Rough figures, taken from calculations and perturbed at random.

For vacancy-mediated sulfur diffusion on the silicon sublattice in elemental silicon (Si) (Fd-3m, diamond-cubic, +1 charge state, unpaired electrons: 1) (remark: The lowest form's or the saddle's largest moves, in the smaller cell and then in HSE06, add up to over 0.8 Å, so HSE06's value is less sure), the approximate r2SCAN highest transition state energy for dopant hopping is about 1.29 eV.
For mercury in platinum at 500 K, we find the approximate r2SCAN Gibbs energy of GB segregation to be -0.27 eV.
Going by approximate r2SCAN, the interfacial segregation energy (Si bulk reference) for a substitutional Te impurity (Ge or Si site) at the Ge-on-Si(110) interface (0.8×10¹⁴ cm⁻²) should be -0.13 eV.
According to approximate r²SCAN with HSE06 band edges, the ΦBp for Pd2B on AlN(0001) (remark: this method failed its lab check) equals about 2.79 eV.
Entry for the gallium–nitrogen complex (Ga_Al–N_O) in theta-aluminum(III) oxide: approximate r2SCAN (+3/+1) charge transition level above the VBM = -1.26 eV.
Approximate r2SCAN minimum segregation energy for vanadium solute in hcp Co at 850 K: about -0.04 eV.
In approximate HSE06, the (0/−1) charge transition level above the VBM associated with In on Zn's site next to a vacancy of Zn in wurtzite ZnO (P63mc) is about 0.67 eV.
The highest transition state energy for dopant hopping for vacancy-mediated vanadium diffusion on the iridium sublattice in iridium (Ir) (Fm-3m, fcc), according to approximate r2SCAN, is 2.4 eV.
For the carbon–tin complex (C_Ge–Sn_Ge) in diamond-cubic germanium, approximate r2SCAN gives the minimum computed energy of the pair at 4.01 Å relative to the pair at its shortest separation (total charge 0) as 0.0 eV.
Approximate r2SCAN puts the activation barrier for 3D migration (upper bound) for interstitial copper diffusion in hafnium(IV) silicate (HfSiO4) (I41/amd, zircon-type, +1 charge state) at about 2.4 eV.
For the carbon–vacancy complex (C_As–Va_As) in zinc-blende aluminium arsenide, approximate HSE06 gives the pair binding energy (neutral pair from neutral constituents, positive if bound) as 1.61 eV.
The predicted work of separation for trigonal SrMg2Bi2(0001) on a monoclinic NdS2(100) substrate, using approximate r²SCAN+rVV10, is 0.6 J/m².
